Machine-learning estimates, not calculations

Q: What does estimated DFT-HSE06 give for diffusion of the Ge_Ca-V_Ca complex in fluorite-type calcium fluoride (charge state 0)?
A: The migration barrier is 1.99 eV.

Task: estimate the surrogate DFT-r2SCAN result for interstitial vanadium diffusion in 3C-silicon carbide (charge state +2).
Answer: migration barrier 2.78 eV

Q: What does ML-estimated DFT-r2SCAN give for Ca_i diffusion in rutile germania (charge state +2)?
A: The migration barrier is 0.66 eV.

Q: What does estimated DFT-HSE06 give for diffusion of the Cd_Ga-V_Ga complex in zinc blende gallium antimonide (charge state -2)?
A: The migration barrier is 1.9 eV.

Task: estimate the ML-estimated DFT-r2SCAN result for diffusion of the Te_Ti-V_Ti complex in rock salt titanium carbide.
Answer: migration barrier 5.48 eV

Q: What does estimated DFT-HSE06 give for As migration by the interstitial mechanism in HfO2 (space group Pca21) (polar orthorhombic, charge +1)?
A: The migration barrier is 1.47 eV.

Q: What does ML-estimated DFT-HSE06 give for P_i diffusion in θ-aluminum oxide (charge state +1)?
A: The migration barrier is 0.58 eV.

Task: estimate the estimated DFT-r2SCAN result for diffusion of the P_N-V_N complex in wurtzite aluminum nitride (charge state +3).
Answer: migration barrier 3.2 eV

Q: What does ML-predicted DFT-r2SCAN give for Cu_i diffusion in monoclinic zirconium dioxide (charge state 0)?
A: The migration barrier is 1.88 eV.

Task: estimate the ML-DFT-HSE06 result for Y migration by the vacancy mechanism in ZnO (space group P63mc) (wurtzite, on Zn's site, paired with a vacancy of Zn, charge -1).
Answer: migration barrier 1.32 eV

Q: What does ML-DFT-r2SCAN give for Pd_i diffusion in rutile tin dioxide (charge state +1)?
A: The migration barrier is 0.34 eV.